ML estimates for known or invented materials (not calculations):

[ML-r2SCAN+rVV10] amorphous Ba67Ni22Si11 oxynitride with 22% N (remark: a learned potential made the glass): formation energy = -2.30 eV/atom
[ML-r2SCAN and HSE06] hexagonal Cs2ZnFeS3 (P6_3/mmc, hexagonal): electronic permittivity = 4.20
[ML-r2SCAN+rVV10] amorphous Si54Al46 oxynitride with 85% N (remark: a learned potential made the glass): formation energy = -1.46 eV/atom
[ML-r2SCAN+rVV10] BaAu2GeO4 (C2221): shear modulus = 20.9 GPa
[ML-r2SCAN with HSE06 band edges] AgInW2O8 (P2/c), Ca on In's site, in the growth that favours it most (remark: further charges may be stable): formation energy with Fermi level in mid gap = 0.32 eV
[ML-r²SCAN] a-YSiInOx (Y:Si:In = 42:33:25) (remark: a learned potential made the glass): estimated gap with tail states = 3.79 eV
[ML-r2SCAN+rVV10] Tl(0001)/Ta2O5(110) interface (remark: this method failed a lab check): work of separation = 0.62 J/m²
[ML-r²SCAN] orthorhombic ErLuO3 (Pnma, orthorhombic): formation energy = -3.84 eV/atom